Estimates, from a fitted model

For each compound: ML-estimated low-frequency dielectric constant; ML-estimated volume per atom V₀ [Å³ per atom]; ML-estimated Young's modulus [GPa]; ML-estimated band gap [electron volts]
LaB$_{3}$Cu$_{4}$O$_{10}$ 9.2 10.8 115 2.50
Sr$_{3}$MgSe$_{4}$ (Fm$\bar{3}$m, no. 225) 10.5 28 72 3.47
FeY$_{2}$S$_{4}$ (Fd$\bar{3}$m, no. 227) 11.9 23 75 1.65
Na$_{4}$CdP$_{2}$ 10.0 27 33.6 1.52
Rb$_{2}$Al$_{2}$Dy$_{2}$O$_{7}$ 11.1 15.2 128 5.55
Sr$_{3}$V$_{2}$ZnO$_{9}$ 20.9 12.8 123 2.92
Nd5Ta9TeO33 31.9 13.2 190 3.85
Mg$_{3}$(AlO$_{3}$)$_{2}$ 8.9 9.6 257 7.63
Al$_{0.09}$La$_{1.91}$O$_{3}$ (R$\bar{3}$c, no. 167) 22.6 17.0 127 5.58
Nd$_{0.96}$Gd$_{0.04}$ScO$_{3}$ 24.6 12.9 224 5.63
K2.92Na0.2VO4 7.4 17.7 36.5 3.87
ZrTiF$_{4}$ 8.9 12.6 105 2.06
Rb$_{2}$VSbO$_{6}$ 8.7 16.8 56 3.03
Ba$_{2}$HoSbCe$_{0.0171}$Sm$_{0.0009}$O$_{6.04}$ (I4/m, no. 87) 19.6 14.9 199 4.29
Ba2NiSi2O7 8.8 14.6 112 4.76
Ba$_{2}$ZnH$_{6}$O$_{6}$ 11.1 11.2 53 4.99
ErMg4B3O10 9.0 10.1 172 6.53
Ba$_{0.91}$Ca$_{0.09}$ZrO$_{3}$ 53 14.6 237 4.90
Au4Br7 (R-3m) 8.9 29 16.4 1.54
BaSiTiO5 31.1 13.2 157 3.47
B3CMn3O15Sr4 10.6 11.8 108 2.33
Nd$_{0.91}$Gd$_{0.09}$AlO$_{3}$ 21.2 10.7 290 6.27
MoAsPtClO8 7.8 15.4 57 2.21
SmNdSeO$_{6}$ 13.9 13.7 136 4.50